Machine-learning estimates, not calculations

Cu(111) [Fm-3m]/GaSb(111)A [F-43m]; ML-r²SCAN+rVV10 (remark: this method failed a lab check: work of separation); interface separation energy 1.7 J/m²
Ca2Si(001) [Pnma]/ZrS2(0001) [P-3m1]; ML-r²SCAN+rVV10; interface separation energy 1.1 J/m²
Tc(10-10) [P63/mmc]/MoSe2(0001) [P63/mmc]; ML-r²SCAN+rVV10 (remark: this method failed a lab check: work of separation); interface separation energy 1.4 J/m²
R-3m SrSn2As2(0001) on I222 Ag2BaSnSe4(010); ML-r²SCAN+rVV10 (remark: this method failed a lab check: work of separation); interface separation energy 0.4 J/m²
Pm-3m TmTl(111) on Fm-3m Ar(110); ML-r²SCAN+rVV10 (remark: this method failed a lab check: work of separation); interface separation energy 0.2 J/m²
PtIn2(110) [Fm-3m]/Cd(10-11) [P63/mmc]; ML-r²SCAN+rVV10; interface separation energy 1.6 J/m²
ZrC(100) [Fm-3m]/Mg2Si(110) [Fm-3m]; ML-r²SCAN+rVV10 (remark: this method failed a lab check: work of separation); interface separation energy 1.6 J/m²
Sb2Se3(100) [Pnma]/YNiBi(110) [F-43m]; ML-r²SCAN+rVV10; interface separation energy 1.1 J/m²
MoC(10-10) [P-6m2]/TiO2(110) [P42/mnm]; ML-r²SCAN+rVV10 (remark: this method failed a lab check: work of separation); interface separation energy 0.9 J/m²
Pnma Ni3B(010) on P6/mmm NbB2(0001); ML-r²SCAN+rVV10; interface separation energy 5.7 J/m²
FeRh(111) [Pm-3m]/IrGe4(0001) [P3121]; ML-r²SCAN+rVV10; interface separation energy 3.3 J/m²
Co(0001) bonded to Li-terminated γ-LiAlO2-type LiAlO2(101); ML-r²SCAN+rVV10 (remark: this method failed a lab check: a work of adhesion's change between two substrates); work of interfacial separation per unit area 0.8 J/m²
Cr3Si(110) [Pm-3n]/V2GaC(10-10) [P63/mmc]; ML-r²SCAN+rVV10; interface separation energy 3.4 J/m²
CuAlTe2(110) [I-42d]/AgCuS(010) [Cmcm]; ML-r²SCAN+rVV10; interface separation energy 0.5 J/m²
RuAl(100) [Pm-3m]/SiO2(001) [I-42d]; ML-r²SCAN+rVV10 (remark: this method failed a lab check: work of separation); interface separation energy 2.3 J/m²
HgIn(01-12) [R-3m]/AlN(11-20) [P63mc]; ML-r²SCAN+rVV10 (remark: this method failed a lab check: work of separation); interface separation energy 0.9 J/m²